# Estimates from a network trained on simulations for real and hypothetical materials

film of LiPb (10$\bar{1}$1) [R$\bar{3}$m] on GaP (110) [F$\bar{4}$3m] | ML-r2SCAN+rVV10 (remark: this method failed a lab check) | work per unit area to separate the interface into two free surfaces 1.0 J/m^2
β-Ti, dilute Se dopant | ML-r2SCAN | heat of solution ΔH$_{sol}$ from the pure element -1.4 eV
a-SiO$_2$/a-HfO$_2$ interface with Ca–Na oxide interlayer (cation ratio 75:25) | ML-r2SCAN (remark: a learned potential made the glass; this method failed a lab check; the HfO2 is largely crystalline) | ΔV$_T$ -1.10 V
amorphous SiO$_2$-MgO (molar ratio 76:24) | ML-r2SCAN (remark: a learned potential made the glass) | ΔE$_f$ -2.9 eV/atom
PdIrBr$_7$ (space group C2/c, No. 15) | ML-r2SCAN+rVV10 | enthalpy of formation -0.3 eV/atom
TaCr$_4$Ge$_6$P$_3$O$_{22}$(1$\bar{1}$1) (space group P1, No. 1), from the bulk band edges | ML-HSE06 | ionization potential 6.5 eV
MgPd$_2$Ga (space group I4/mmm, No. 139) | ML-r2SCAN | ω$_p$ 7.3 eV
film of SnO (001) [P4/nmm] on TiO$_2$ (112) [I4$_1$/amd] | ML-r2SCAN+rVV10 (remark: this method failed a lab check) | work per unit area to separate the interface into two free surfaces 0.4 J/m^2
NiPtSn(10$\bar{1}$2) (space group P6$_3$/mmc, No. 194) | ML-r2SCAN | ΔE_N* (r2SCAN) 0.5 eV
Ga2IrPt5 (space group Pbam) | ML-r2SCAN | ω$_p$ 3.9 eV
ScHf2Zr7 (space group Immm) | ML-PBEsol with spin–orbit coupling | intrinsic resistivity at 300 K 70 micro-ohm cm
monolayer PtS2 on NiAl(110) | ML-r2SCAN+rVV10 | work of separation without relaxation 1.4 J/m^2
ScAl$_2$Ga(10$\bar{1}$2) (space group P6$_3$/mmc, No. 194) | ML-r2SCAN | work function Φ 4.0 eV
solid solution of manganese in gold at a temperature of 750 K | ML-r2SCAN | GB segregation free energy 0.0 eV
Zn$_3$O$_2$F$_2$ (space group P2$_1$/c, No. 14) | ML-r2SCAN | CBM effective mass 0.3 m_0
ScZr$_4$Pd$_5$ (space group P4$_2$mc, No. 105) | ML-r2SCAN | ω$_p$ 4.3 eV